amorphous Si52Na36Ge7Al5 oxide by ML-r²SCAN+rVV10 (remark: a learned potential made the glass) -> formation energy per atom (E_form) -2.71 eV atom⁻¹
amorphous In₂₃Ge₁₅Se₆₂ by ML-r²SCAN+rVV10 (remark: a learned potential made the glass) -> formation energy per atom (E_form) -0.41 eV atom⁻¹
amorphous 52.3SnO₂-16.3Ga₂O₃-15.1TiO₂-16.3ZnO (mol%) by ML-r²SCAN+rVV10 (remark: a learned potential made the glass) -> formation energy per atom (E_form) -2.01 eV atom⁻¹
amorphous C58H42 at 1.783 g/cm³ by ML-r²SCAN+rVV10 (remark: a learned potential made the glass) -> formation energy per atom (E_form) 0.15 eV atom⁻¹
amorphous 62ZnO-21SiO₂-17TiO₂ (mol%) by ML-r²SCAN+rVV10 (remark: a learned potential made the glass) -> formation energy per atom (E_form) -2.30 eV atom⁻¹
amorphous Ge₄₂P₁₇Si₈Al₃₃ by ML-r²SCAN+rVV10 (remark: a learned potential made the glass) -> formation energy per atom (E_form) -0.12 eV atom⁻¹
amorphous B₅₇Ba₄₃ (2.421 g/cc) by ML-r²SCAN+rVV10 (remark: a learned potential made the glass) -> formation energy per atom (E_form) -0.18 eV atom⁻¹
amorphous Ca₈₀Ti₁₂Ni₈ by ML-r²SCAN (remark: a learned potential made the glass) -> formation energy per atom (E_form) 0.11 eV atom⁻¹
amorphous 66.7Ta₂O₅-33.3WO₃ (mol%) by ML-r²SCAN+rVV10 (remark: a learned potential made the glass) -> formation energy per atom (E_form) -2.85 eV atom⁻¹
amorphous Nb₂₈N₃₄Ga₃₈ (1.384 g/cc) by ML-r²SCAN+rVV10 (remark: a learned potential made the glass) -> formation energy per atom (E_form) -0.34 eV atom⁻¹
amorphous Si60B40 oxynitride with 11% N by ML-r²SCAN+rVV10 (remark: a learned potential made the glass) -> formation energy per atom (E_form) -2.56 eV atom⁻¹
amorphous 72Y₂O₃-28La₂O₃ (mol%) by ML-r²SCAN+rVV10 (remark: a learned potential made the glass) -> formation energy per atom (E_form) -3.75 eV atom⁻¹
amorphous 46Ta₂O₅-35HfO₂-19ZrO₂ (mol%) by ML-r²SCAN+rVV10 (remark: a learned potential made the glass) -> formation energy per atom (E_form) -3.26 eV atom⁻¹
amorphous 63.6ZrO₂-15.6La₂O₃-20.8SrO (mol%) by ML-r²SCAN+rVV10 (remark: a learned potential made the glass) -> formation energy per atom (E_form) -3.65 eV atom⁻¹
amorphous Ta87Sc8Nb5 oxide by ML-r²SCAN+rVV10 (remark: a learned potential made the glass) -> formation energy per atom (E_form) -3.07 eV atom⁻¹
amorphous 72La₂O₃-28Y₂O₃ (mol%) by ML-r²SCAN+rVV10 (remark: a learned potential made the glass) -> formation energy per atom (E_form) -3.69 eV atom⁻¹